ML estimates for possibly hypothetical materials:

monoclinic BaCa₃Ti₄O₁₂ (space group Pm, monoclinic) by ML-r2SCAN+SOC => conduction spin splitting coefficient α 0.0738 eV Å
monoclinic SrCd₃C₄O₁₂ (space group Pm, monoclinic) by ML-r2SCAN+SOC => conduction spin splitting coefficient α 0.0538 eV Å
tetragonal Tl₅O₂F (space group I4/mcm, tetragonal) by ML-r2SCAN+SOC => conduction spin splitting coefficient α 0.0000 eV Å
orthorhombic CsHg₂F₅ (space group Immm, orthorhombic) by ML-r2SCAN+SOC => conduction spin splitting coefficient α 0.0000 eV Å
YAsS4 (space group I4) by ML-r2SCAN+SOC => conduction spin splitting coefficient α 0.0591 eV Å
monoclinic ordered Hf₀.₅Ti₀.₅O₂ (space group P2/c, monoclinic) by ML-r2SCAN+SOC => conduction spin splitting coefficient α 0.0000 eV Å
monoclinic RbLu(CO₃)₂ (space group C2/c, monoclinic) by ML-r2SCAN+SOC => conduction spin splitting coefficient α 0.0000 eV Å
monoclinic Ag₃(TaF₆)Br₂ (space group C2/m, monoclinic) by ML-r2SCAN+SOC => conduction spin splitting coefficient α 0.0000 eV Å
orthorhombic KSr₂TaO₅ (space group Immm, orthorhombic) by ML-r2SCAN+SOC => conduction spin splitting coefficient α 0.0000 eV Å
hexagonal Mg₂CdTe₂Se (space group P6₃/mmc, hexagonal) by ML-r2SCAN+SOC => conduction spin splitting coefficient α 0.0000 eV Å
orthorhombic SrVO₂(PO₄) (space group P222, orthorhombic) by ML-r2SCAN+SOC => conduction spin splitting coefficient α 0.0501 eV Å
orthorhombic ScMgB₃O₇ (space group Cmme, orthorhombic) by ML-r2SCAN+SOC => conduction spin splitting coefficient α 0.0000 eV Å
cubic CsCaF₃ (space group Pm3̄m, cubic) by ML-r2SCAN+SOC => conduction spin splitting coefficient α 0.0000 eV Å
monoclinic CaBiAlO₄ (space group P2₁/m, monoclinic) by ML-r2SCAN+SOC => conduction spin splitting coefficient α 0.0000 eV Å
orthorhombic BaSrTa₂O₇ (space group Immm, orthorhombic) by ML-r2SCAN+SOC => conduction spin splitting coefficient α 0.0000 eV Å
double perovskite Ca₃TeO₆ by ML-r2SCAN+SOC => conduction spin splitting coefficient α 0.0000 eV Å